Estimated by a model fitted to DFT

{"compound": "D03 Fe₃Si(110)/tetragonal TaTe₄(110)", "method": "estimated r2SCAN+rVV10", "work per unit area to separate the interface into two free surfaces [J m-2]": 1.53}
{"compound": "tetragonal CoPt(001)/cubic ZrRh₃(110)", "method": "estimated r2SCAN+rVV10", "work per unit area to separate the interface into two free surfaces [J m-2]": 4.53}
{"compound": "cubic YB₁₂(110)/cubic PbTe(110)", "method": "estimated r2SCAN+rVV10", "remark": "this method failed a lab check: work of separation", "work per unit area to separate the interface into two free surfaces [J m-2]": 1.2}
{"compound": "rhombohedral Bi(011̄2)/orthorhombic BaMgF₄(010)", "method": "estimated r2SCAN+rVV10", "remark": "this method failed a lab check: work of separation", "work per unit area to separate the interface into two free surfaces [J m-2]": 0.22}
{"compound": "tetragonal Sn(101)/MAX-phase Zr₂InN(101̄0)", "method": "estimated r2SCAN+rVV10", "work per unit area to separate the interface into two free surfaces [J m-2]": 1.69}
{"compound": "antifluorite Ir₂P(111)/rhombohedral NiS(022̄1)", "method": "estimated r2SCAN+rVV10", "work per unit area to separate the interface into two free surfaces [J m-2]": 2.43}
{"compound": "rhombohedral Ni₃Se₂(101̄1)/orthorhombic Ba₃P₄(110)", "method": "estimated r2SCAN+rVV10", "remark": "this method failed a lab check: work of separation", "work per unit area to separate the interface into two free surfaces [J m-2]": 0.95}
{"compound": "cubic KNiF₃(100)/orthorhombic FeP₂(101)", "method": "estimated r2SCAN+rVV10", "work per unit area to separate the interface into two free surfaces [J m-2]": 0.9}
{"compound": "rock-salt NdSb(100)/cubic V₃Ge(100)", "method": "estimated r2SCAN+rVV10", "work per unit area to separate the interface into two free surfaces [J m-2]": 2.58}
{"compound": "cubic Si(111)/orthorhombic PbCl₂(001)", "method": "estimated r2SCAN+rVV10", "work per unit area to separate the interface into two free surfaces [J m-2]": 0.99}
{"compound": "Pm-3m ScPt3(100) on Pnma YCuS2(100)", "method": "estimated r2SCAN+rVV10", "remark": "this method failed a lab check: work of separation", "work per unit area to separate the interface into two free surfaces [J m-2]": 1.7}
{"compound": "tetragonal Pt₃Ge(101)/fluorite-type NiSi₂(110)", "method": "estimated r2SCAN+rVV10", "work per unit area to separate the interface into two free surfaces [J m-2]": 3.07}
{"compound": "tetragonal CuGaSe₂(110)/cubic SrN₂O₆(110)", "method": "estimated r2SCAN+rVV10", "work per unit area to separate the interface into two free surfaces [J m-2]": 0.29}
{"compound": "C15 NdMg₂(100)/cubic GaSb(100)", "method": "estimated r2SCAN+rVV10", "remark": "this method failed a lab check: work of separation", "work per unit area to separate the interface into two free surfaces [J m-2]": 2.33}
{"compound": "orthorhombic ScGe(111)/α-Ti₃AlC₂(0001)", "method": "estimated r2SCAN+rVV10", "work per unit area to separate the interface into two free surfaces [J m-2]": 3.3}
{"compound": "monoclinic NbTe₂(201̄)/orthorhombic Al₂TiO₅(010)", "method": "estimated r2SCAN+rVV10", "remark": "this method failed a lab check: work of separation", "work per unit area to separate the interface into two free surfaces [J m-2]": 0.37}
{"compound": "tetragonal CoGa₃(001)/tetragonal SmSF(001)", "method": "estimated r2SCAN+rVV10", "remark": "this method failed a lab check: work of separation", "work per unit area to separate the interface into two free surfaces [J m-2]": 1.28}
{"compound": "CaCu5-type ThIr₅(0001)/cubic TaIr₃(111)", "method": "estimated r2SCAN+rVV10", "work per unit area to separate the interface into two free surfaces [J m-2]": 5.8}
{"compound": "orthorhombic YF₃(010)/orthorhombic Y₃TaO₇(110)", "method": "estimated r2SCAN+rVV10", "work per unit area to separate the interface into two free surfaces [J m-2]": 1.49}
{"compound": "orthorhombic CrB(111)/rhombohedral KLaTe₂(0001)", "method": "estimated r2SCAN+rVV10", "remark": "this method failed a lab check: work of separation", "work per unit area to separate the interface into two free surfaces [J m-2]": 0.45}
{"compound": "C15 ZrW₂(110)/α-Po(100)", "method": "estimated r2SCAN+rVV10", "work per unit area to separate the interface into two free surfaces [J m-2]": 2.85}
{"compound": "tetragonal LaCuOSe(100)/P-AuBr(001)", "method": "estimated r2SCAN+rVV10", "work per unit area to separate the interface into two free surfaces [J m-2]": 0.41}
{"compound": "P63/mmc Tm(0001) on P42/mnm MgH2(110)", "method": "estimated r2SCAN+rVV10", "remark": "this method failed a lab check: work of separation", "work per unit area to separate the interface into two free surfaces [J m-2]": 1.7}
{"compound": "Al₃Sc(111)/V-ended V₃Si(111)", "method": "estimated r2SCAN+rVV10", "remark": "this method has passed no lab check, and failed one on pairs that react", "reversible work per unit area to separate the interface into two free surfaces [J m-2]": 3.2}